Calculated results with some random noise added

| formula | symmetry | case | functional | remark | result |
|---|---|---|---|---|---|
| gallium(III) nitride | - | migration of the Sn_Ga–Va_Ga pair, -2 charge state | approximate DFT (r2SCAN) | - | energy barrier for migration within the (0 0 1) plane 2.31 eV |
| ordered Hf0.5Zr0.5O2 | Pc, No. 7 | Mg_Hf–Y_Zr complex, modeled as an ordered alloy | approximate hybrid DFT (HSE06) | - | pair binding energy ((Mg_Hf-Y_Zr)′′′ from Mg_Hf′′ + Y_Zr′, positive if bound) -0.21 eV |
| 4H-silicon carbide | P63mc, No. 186 | B_C–Cl_C complex | approximate hybrid DFT (HSE06) | - | pair binding energy (Fermi level at the conduction band minimum, positive if bound) 0.37 eV |
| silicon | - | Pt_Si–Zn_Si complex | approximate hybrid DFT (HSE06) | - | ε(0/1-) − Ev 0.61 eV |
| nickel disilicide | Fm-3m, No. 225 | migration of the Mo_Ni–Va_Ni pair, fluorite-type | approximate DFT (r2SCAN) | In r2SCAN the search met a form with two or more host atoms on other elements' sites, 2.7 eV under the path's top; The r2SCAN search in 96 sites also met a path whose top is at only about 2.5 eV | Em (3D) 3.12 eV |
| beta-silicon nitride | - | Ge_Si–Si_N complex | approximate hybrid DFT (HSE06) | Ge_Si–Si_N(+1) can rearrange into a lower defect; the host may rearrange around Ge_Si–Si_N(+1); Ge_Si–Si_N can rearrange into a lower defect | pair binding energy ((Ge_Si-Si_N)^• from Ge_Si^× + Si_N^•, positive if bound) 0.21 eV |
| gallium(III) phosphide | - | interstitial N diffusion, -1 charge state | approximate hybrid DFT (HSE06) | - | Em (3D) 1.55 eV |
| hafnium orthosilicate | I41/amd, No. 141 | interstitial Pt diffusion, zircon-type, neutral | approximate DFT (r2SCAN) | - | [0 0 1] migration barrier 0.66 eV |
| m-hafnium dioxide | - | C_O–Ca_Hf complex | approximate hybrid DFT (HSE06) | - | pair binding energy ((C_O-Ca_Hf)^•• from C_O^•••• + Ca_Hf′′, positive if bound) 2.63 eV |
| hexagonal lanthanum(III) oxide | P-3m1, No. 164 | F_O–Si_La complex | approximate hybrid DFT (HSE06) | - | ε(2+/0) − Ev 4.71 eV |
| yttrium(III) oxide | Ia-3, No. 206 | interstitial Fe diffusion, bixbyite, +3 charge state, unpaired electrons: 5 | approximate DFT (r2SCAN) | - | Em (3D) 1.19 eV |
| hexagonal boron nitride | - | Al_B defect | approximate hybrid DFT (HSE06) | some electrons of Al_B(-2) may be the host's own | ε(0/2-) − Ev 5.12 eV |
| monoclinic ZrO2 | P21/c | Al on Zr's site next to a vacancy of O | approximate hybrid DFT (HSE06) | the host may rearrange around Al_Zr(+1) | pair binding energy (Fermi level at the host's own trapped hole's level, positive if bound) 0.46 eV |
| yttrium aluminum garnet | Ia-3d, No. 230 | migration of the Cl_O–Va_O pair, garnet, +1 charge state | approximate hybrid DFT (HSE06) | At the highest saddle the closed shell isn't the lowest electronic state | Em (3D) 4 eV |
| zinc(II) sulfide | F-43m, No. 216 | interstitial Ti diffusion, zinc-blende, +1 charge state, unpaired electrons: 3 | approximate DFT (r2SCAN) | If the spin changes on the way, to 1 unpaired electrons, the barrier in r2SCAN could be as low as 1.22 eV; If the spin changes on the way, to 1 unpaired electrons, the barrier in HSE06 could be as low as 1.34 eV | Em (3D) 1.43 eV |
| aluminum nitride | - | Ga_Al–Va_Al complex | approximate hybrid DFT (HSE06) | Ga_Al–v_Al can rearrange into a lower defect | ε(2-/3-) − Ev 2.45 eV |
| GaAs | F-43m | Zn migration by the interstitial mechanism, zinc-blende, charge +2 | approximate DFT (r2SCAN) | - | Em (3D) 0.39 eV |
| magnesia | - | interstitial S diffusion, neutral | approximate DFT (r2SCAN) | - | Em (3D) 0.76 eV |
| gallium antimonide | - | interstitial Mn diffusion, +2 charge state, unpaired electrons: 5 | approximate hybrid DFT (HSE06) | - | Em (3D) 0.04 eV |
| cubic indium sesquioxide | - | Al_In–N_O complex | approximate hybrid DFT (HSE06) | - | pair binding energy ((Al_In-N_O)^• from Al_In^× + N_O^•, positive if bound) 0.48 eV |
| α-Al2O3 | R-3c | Ga on Al's site next to a vacancy of O | approximate hybrid DFT (HSE06) | - | ε(0/1-) − Ev 7.32 eV |
| β-gallia | - | Sn_Ga–Sn_Ga complex | approximate hybrid DFT (HSE06) | - | pair binding energy ((Sn_Ga-Sn_Ga)^•• from Sn_Ga^• + Sn_Ga^•, positive if bound) -0.12 eV |
| zinc(II) oxide | - | N_O–Na_Zn complex | approximate hybrid DFT (HSE06) | at or just beyond a band edge in HSE06 | ε(1-/2-) − Ev 2.79 eV |
| germanium | - | P_Ge–Si_Ge complex | approximate hybrid DFT (HSE06) | - | pair binding energy (neutral pair from neutral constituents, positive if bound) 0.07 eV |
| Cu2O | Pn-3m | Cl on O's site next to Cl on O's site | approximate hybrid DFT (HSE06) | the host may rearrange around Cl_O(-1) | pair binding energy ((Cl_O-Cl_O)^× from Cl_O′ + Cl_O^•, positive if bound) 0.67 eV |
| Si2N2O | Cmc21 | vacancy of N next to a vacancy of Si | approximate hybrid DFT (HSE06) | v_N–v_Si can rearrange into a lower defect | ε(1+/0) − Ev 0.91 eV |
| α-quartz silicon dioxide | - | P_Si–Sn_Si complex | approximate hybrid DFT (HSE06) | - | ε(1+/0) − Ev 4.64 eV |
| IGZO | P2/m, No. 10 | Al_Ga–Va_In complex, modeled as an ordered alloy | approximate hybrid DFT (HSE06) | the host may rearrange around Al_Ga–v_In(0); Al_Ga–v_In(-2) can rearrange into a lower defect; Al_Ga–v_In can rearrange into a lower defect | Ec − ε(0/2-) 1.62 eV |
| boron arsenide | F-43m, No. 216 | interstitial Cl diffusion, zinc-blende, -1 charge state | approximate DFT (r2SCAN) | - | Em (3D) 1.15 eV |
| rhombohedral perovskite lanthanum aluminum oxide | - | N_O–Va_O complex | approximate hybrid DFT (HSE06) | - | pair binding energy ((N_O-Va_O)^•• from N_O^× + Va_O^••, positive if bound) 0.31 eV |
| indium(III) phosphide | - | P_In–P_In complex | approximate hybrid DFT (HSE06) | - | pair binding energy (Fermi level at the valence band maximum, positive if bound) -1.19 eV |
| ZnTe | F-43m | N on Te's site next to a vacancy of Zn | approximate hybrid DFT (HSE06) | N_Te–v_Zn(+2) can rearrange into a lower defect; the host may rearrange around N_Te–v_Zn(+2); N_Te–v_Zn can rearrange into a lower defect | pair binding energy ((N_Te-Va_Zn)^•• from N_Te′ + Va_Zn^× + 3 h⁺, positive if bound) 0.6 eV |